Machine-learning estimates, not calculations

L12 NbIr3(100)/hexagonal Hf(0001) by ML-predicted r²SCAN+rVV10 -> ideal work of separation (W_sep) 6.58 J/m^2
Fd-3m TiW(111) [bcc (111)] on P63mc Ru7B3(0001) by ML-predicted r²SCAN+rVV10 -> ideal work of separation (W_sep) 6.34 J/m^2
Pm-3m SrTl(100) on Imm2 Cu2GeTe3(010) by ML-predicted r²SCAN+rVV10 -> ideal work of separation (W_sep) 1.53 J/m^2
monoclinic TaSb2(001)/rhombohedral B6As(10-11) by ML-predicted r²SCAN+rVV10 (remark: this method failed a lab check: work of separation) -> ideal work of separation (W_sep) 3.18 J/m^2
cubic Co2MnGa(110)/fcc Pd(110) by ML-predicted r²SCAN+rVV10 -> ideal work of separation (W_sep) 4.47 J/m^2
cubic TaN(100)/tetragonal CdSnAs2(100) by ML-predicted r²SCAN+rVV10 (remark: this method failed a lab check: work of separation) -> ideal work of separation (W_sep) 0.91 J/m^2
hexagonal TaB2(10-11)/hexagonal Zr(0001) by ML-predicted r²SCAN+rVV10 -> ideal work of separation (W_sep) 4.35 J/m^2
Pm-3m TbHg(110) on Pnma Co2Si(100) by ML-predicted r²SCAN+rVV10 -> ideal work of separation (W_sep) 3.51 J/m^2
orthorhombic PtGe(001)/monoclinic MoO2(100) by ML-predicted r²SCAN+rVV10 -> ideal work of separation (W_sep) 1.08 J/m^2
P63/mmc Ru(10-10) on R3m NiS(02-21) by ML-predicted r²SCAN+rVV10 -> ideal work of separation (W_sep) 3.17 J/m^2
cubic MgAu(110)/monoclinic Cu2GeS3(010) by ML-predicted r²SCAN+rVV10 (remark: this method failed a lab check: work of separation) -> ideal work of separation (W_sep) 1.18 J/m^2
tetragonal TaAs(001)/monoclinic Ir4Si5(100) by ML-predicted r²SCAN+rVV10 -> ideal work of separation (W_sep) 3.29 J/m^2
P4/mmm CuAu(101) on P-3m1 PdTe2(0001) by ML-predicted r²SCAN+rVV10 -> ideal work of separation (W_sep) 1.32 J/m^2
P-3m1 Ni2In3(0001) on F-43m AlP(111)A by ML-predicted r²SCAN+rVV10 (remark: this method failed a lab check: work of separation) -> ideal work of separation (W_sep) 1.68 J/m^2
B2 TbMg(100)/orthorhombic CuSbS2(001) by ML-predicted r²SCAN+rVV10 (remark: this method failed a lab check: work of separation) -> ideal work of separation (W_sep) 3.73 J/m^2
fcc Pt(111)/rhombohedral RbHoSe2(10-14) by ML-predicted r²SCAN+rVV10 (remark: this method failed a lab check: work of separation) -> ideal work of separation (W_sep) 1.44 J/m^2